Estimates for ideal, clean interfaces

Crystal	Theory	Remark	Work of separation [J/m²]
Nb2O5 (100)/Ba5Ta4O15 (0001)	estimated r2SCAN+rVV10	-	0.59
TiGa3 (112)/TaB2 (10-11)	estimated r2SCAN+rVV10	-	2.45
ThNi2 (10-10)/tetragonal YSi2 (103)	estimated r2SCAN+rVV10	-	3.48
Nb3Se4 (10-10)/Ta3Al2C (100)	estimated r2SCAN+rVV10	-	2.34
NbIr (100)/Nb2Se (001)	estimated r2SCAN+rVV10	-	2.57
CoPt (001)/NiMnSb (100)	estimated r2SCAN+rVV10	-	3.96
TaSe3 (001)/ScGe (010)	estimated r2SCAN+rVV10	-	1.39
Cu2ZnSiTe4 (110)/Pb2O3 (10-1)	estimated r2SCAN+rVV10	-	0.65
Sn (100) on top of NiGe (111)	estimated r2SCAN+rVV10	this method has passed no lab check, and failed one on pairs that react	1.35
PaAs (100)/TiH2 (101)	estimated r2SCAN+rVV10	-	1.42
CuInS2 (101)/K2PtS2 (001)	estimated r2SCAN+rVV10	-	0.33
Im-3m W(110) on R-3 CaPtF6(12-32)	estimated r2SCAN+rVV10	this method failed a lab check: work of separation	3.17
bcc W (110)/MgAg (111)	estimated r2SCAN+rVV10	-	3.12
P63/mmc Hf2S(0001) on Fm-3m MgO(100)	estimated r2SCAN+rVV10	this method failed a lab check: work of separation	1.32
AgMg (110) on top of C54-type TiSi2 (010)	estimated r2SCAN+rVV10	this method has passed no lab check, and failed one on pairs that react	1.99
BaMg2As2 (0001)/hexagonal MoTe2 (0001)	estimated r2SCAN+rVV10	-	0.38
Ir (111)/CaTe (100)	estimated r2SCAN+rVV10	this method failed a lab check: work of separation	1.56
IrGe4 (0001)/Ti2InN (0001)	estimated r2SCAN+rVV10	-	4.27
Sr (111) on top of baddeleyite-type HfO2 (001)	estimated r2SCAN+rVV10	this method failed a lab check: a work of adhesion's change between two substrates	1.5
K2SiF6 (111)/MgAl2O4 (111)	estimated r2SCAN+rVV10	-	1.31
NbB (010)/PdSb2 (110)	estimated r2SCAN+rVV10	-	3.52
MgAu (110)/tetragonal GeO2 (100)	estimated r2SCAN+rVV10	this method failed a lab check: work of separation	1.23
SiC (110) [F-43m]/Ba2TiO4 (10-1)	estimated r2SCAN+rVV10	-	2
Pd4Se (100)/HgCdO2 (11-1)	estimated r2SCAN+rVV10	this method failed a lab check: work of separation	1.53